## Zn2SiO4 (I-42d), paired Si-on-Zn and Zn-on-Si antisites, charge: 0
ML-r²SCAN results
energy to exchange two nearby atoms: 3.32 eV

## FePt (P4/mmm), paired Fe-on-Pt and Pt-on-Fe antisites, charge: 0
ML-r²SCAN results
energy to exchange two nearby atoms: 0.93 eV

## Cu9Au5 (R-3m), paired Au-on-Cu and Cu-on-Au antisites, charge: 0
ML-r²SCAN results
energy to exchange two nearby atoms: -0.01 eV

## GeV2O7 (Pa-3), paired V-on-Ge and Ge-on-V antisites, charge: 0
ML-r²SCAN results
energy to exchange two nearby atoms: 1.76 eV

## Ba4Al3Ni6Se15 (I4/m), Al and Se on each other's sites, charge: 0
ML-r²SCAN results
energy to exchange two nearby atoms: 3.74 eV

## PtTi3S6 (R-3), paired Pt-on-Ti and Ti-on-Pt antisites, charge: 0
ML-r²SCAN results
energy to exchange two nearby atoms: 1.46 eV

## Sr2Ga2O5 (Ima2), Ga and Sr on each other's sites, charge: 0
ML-r²SCAN results
energy to exchange two nearby atoms: 3.47 eV

## Hg2SnGeP4 (I-4), Ge and P on each other's sites, charge: 0
ML-r2SCAN+rVV10 results
energy to exchange two nearby atoms: 0.85 eV